Machine-learning estimates, not calculations

Calculations on Pa-3 MgTe2(100) on C2/c BiVO4(010) with ML-r2SCAN+rVV10 yield a work of separation W_sep of 0.92 J/m^2. With ML-r2SCAN+rVV10, we obtain for I-42d AgGaSe2(101) with a Fm-3m TiN(100) overlayer (remark: this method failed a lab check: work of separation) a work of separation W_sep of 0.7 J/m^2. With ML-r2SCAN+rVV10, we obtain for Pnma PrScO3(100) with a R-3m RbTmO2(10-11) overlayer a work of separation W_sep of 1.25 J/m^2. With ML-r2SCAN+rVV10, we obtain for Cmcm Sr2Ta2O7(010) with a R-3m NaYS2(10-14) overlayer a work of separation W_sep of 0.87 J/m^2. With ML-r2SCAN+rVV10, we obtain for Fm-3m ZrO2(111) with a Pnnm Ti2Se(110) overlayer (remark: this method failed a lab check: work of separation) a work of separation W_sep of 2.14 J/m^2. Calculations on P63/mmc Sr(10-11) on Fm-3m TbAs(100) with ML-r2SCAN+rVV10 yield a work of separation W_sep of 1.37 J/m^2. Calculations on P2_1/m ZrTe3(001) with a Fm-3m GdSb(100) overlayer with ML-r2SCAN+rVV10 yield a work of separation W_sep of 0.97 J/m^2. Calculations on Fd-3m SrPd2(100) on I-43d Y2C3(100) with ML-r2SCAN+rVV10 yield a work of separation W_sep of 2.71 J/m^2. With ML-r2SCAN+rVV10, we obtain for Fm-3m CdF2(110) with a P4_2/mnm MnF2(100) overlayer a work of separation W_sep of 0.69 J/m^2. Calculations on P-3m1 Sc2C(01-11) on Pnma HfSi(210) with ML-r2SCAN+rVV10 yield a work of separation W_sep of 2.18 J/m^2. Calculations on I4_1md NbP(001) with a Fd-3m LiGa(110) overlayer with ML-r2SCAN+rVV10 yield a work of separation W_sep of 2.7 J/m^2. Calculations on I-43d Bi4Si3O12(100) with a Cmcm HfGe2(010) overlayer with ML-r2SCAN+rVV10 (remark: this method failed a lab check: work of separation) yield a work of separation W_sep of 1.96 J/m^2. With ML-r2SCAN+rVV10, we obtain for P4/mmm TaRu(101) on P6/mmm ZrB2(11-20) a work of separation W_sep of 4.6 J/m^2. Calculations on P6_3/mmc WS2(0001) with a R-3m KLaO2(0001) overlayer with ML-r2SCAN+rVV10 yield a work of separation W_sep of 0.26 J/m^2. Calculations on C2/m Ta2Te3(20-1) with a Fm-3m NdTe(100) overlayer with ML-r2SCAN+rVV10 yield a work of separation W_sep of 0.75 J/m^2. With ML-r2SCAN+rVV10, we obtain for I-42d CuInS2(103) on C2/m Ca3V2O8(11-2) a work of separation W_sep of 1.16 J/m^2. Calculations on Pnma SrHfO3(001) with a Pnma LaYO3(100) overlayer with ML-r2SCAN+rVV10 yield a work of separation W_sep of 2.85 J/m^2. With ML-r2SCAN+rVV10, we obtain for I4/mcm Ta2Si(112) with a Fm-3m Ir2P(111) overlayer a work of separation W_sep of 4.42 J/m^2. Calculations on R-3 CaSnO3(10-14) with a Pm-3n Nb3Sn(100) overlayer with ML-r2SCAN+rVV10 (remark: this method failed a lab check: work of separation) yield a work of separation W_sep of 2.25 J/m^2. Calculations on I4/mmm In(101) with a Fm-3m TaC(100) overlayer with ML-r2SCAN+rVV10 yield a work of separation W_sep of 1.19 J/m^2. Calculations on Co(0001) deposited on SiO2(100) (rutile type) with ML-r2SCAN+rVV10 (remark: this method failed a lab check: a work of adhesion's change between two substrates) yield a work of separation W_sep of 0.64 J/m^2. With ML-r2SCAN+rVV10, we obtain for Im-3m W(110) with a Fm-3m PrH2(110) overlayer a work of separation W_sep of 2.55 J/m^2. Calculations on P63/mmc AuSn(0001) on Fm-3m Ni(100) with ML-r2SCAN+rVV10 yield a work of separation W_sep of 3.04 J/m^2. With ML-r2SCAN+rVV10, we obtain for Pm-3m YbHg(100) on Fd-3m MgIn2S4(100) (remark: this method failed a lab check: work of separation) a work of separation W_sep of 2.59 J/m^2. With ML-r2SCAN+rVV10, we obtain for Fd-3m HfMo2(110) with a P6_3/mmc Ti2AlN(0001) overlayer a work of separation W_sep of 4.32 J/m^2. With ML-r2SCAN+rVV10, we obtain for Fm-3m K2O(111) with a R-3m KHoS2(10-14) overlayer a work of separation W_sep of 0.57 J/m^2. With ML-r2SCAN+rVV10, we obtain for P-3m1 Ag2BaS2(0001) with an Im-3m V(110) overlayer (remark: this method failed a lab check: work of separation) a work of separation W_sep of 1.99 J/m^2. With ML-r2SCAN+rVV10, we obtain for P63/mmc Zn(0001) on R-3m RbHoSe2(10-11) (remark: this method failed a lab check: work of separation) a work of separation W_sep of 0.45 J/m^2. Calculations on C2/c BiVO4(010) with a P4_2/nmc HfO2(100) overlayer with ML-r2SCAN+rVV10 yield a work of separation W_sep of 1.05 J/m^2. Calculations on Fm-3m Pb(111) with an Im-3m W(110) overlayer with ML-r2SCAN+rVV10 yield a work of separation W_sep of 2.51 J/m^2. With ML-r2SCAN+rVV10, we obtain for R-3m PtCoO2(0001) with a Pm-3m MgPd(110) overlayer a work of separation W_sep of 4.58 J/m^2. Calculations on Be(0001) deposited on X1 oxyorthosilicate-structured La2SiO5(100) with ML-r2SCAN+rVV10 (remark: this method failed a lab check: a work of adhesion's change between two substrates) yield a work of separation W_sep of 1.11 J/m^2.